Estimates, from a fitted model

Columns: ML-estimated indentation hardness [HV]; ML-estimated volume per atom [Å³/atom]; ML-estimated thermal conductivity κ [W/(cm K)]; ML-estimated bulk modulus [GPa]; ML-estimated modulus of elasticity [GPa]
AlLiSr2P2 is 417 23.3 0.0216 51 80
Ce0.5Ho0.5 is 43.3 32.7 0.098 29.3 44
TlYCaSe3 is 176 27.9 0.0113 40.6 62
Ta0.3Nb0.7C is 1681 10.99 0.500 312 490
Ni3TbB2 is 1349 11.47 0.315 182 250
Ta2MgSr3O9 is 1171 12.82 0.0298 148 220
Ir0.96Ta0.04 is 309 14.28 0.86 354 513
CeRbP2S6 is 216 25.2 0.0095 24.8 34
Zr0.2Ta0.8B2 is 2667 9.06 0.70 301 549
Be2EuN2 (P-3m1, trigonal) is 1338 11.16 0.141 125 230
Cr2YSi2 (I4/mmm, tetragonal) is 631 16.32 0.203 108 170
CaPb is 81 30.0 0.323 34.5 41
SiIn2Mo5 is 820 16.27 0.115 194 240
Sc6Sr is 88 27.9 0.080 43.6 59
TlLaSrSe3 is 150 30.8 0.0091 35.2 52
Ca0.931Ba0.5Mg1.561Al0.008 is 179 34.1 0.202 24.3 35